Estimates for ideal, clean interfaces

Calculations on the AuCu3-type TmIn3 (111)/hexagonal MnSb (10-10) interface with ML-r2SCAN+rVV10 yield a work of separation of 1.4 J/m². With ML-r2SCAN+rVV10, we obtain for the cubic CsPbCl3 (110)/tetragonal BaHI (001) interface a work of separation of 0.3 J/m².